This document contains no calculations or measurements, only machine-learned estimates of what each named method would give. Some random noise has been added.

The entry for NiAl(110) in contact with rock salt-type ZrC(001) across an interface containing O impurities at 7.5e14 cm⁻² (remark: this method has passed no lab check, and failed one on pairs that react) records the ML-estimated r2SCAN+rVV10 relaxed work of adhesion as about 0.8 J m-2.
The ML-estimated HSE result for the pairing energy (neutral pair from neutral constituents, positive = bound) of the complex formed by chromium replacing silicon and an aluminum interstitial in 3C-SiC (F-43m) is 2.8 eV.
The dopant segregation energy (positive if the dopant prefers the semiconductor interior to every interface site) that ML-estimated r²SCAN assigns to the ZrGe2/Ge(001) heterointerface hosting the Ru interstitial (remark: an idealized interface) is -3.13 eV.
For the C interstitial placed at the HfO2-on-Si3Ge(001) interface (remark: an idealized interface; a learned potential made the glass), the dopant segregation energy at the ML-estimated r²SCAN level of theory is -0.6 eV.
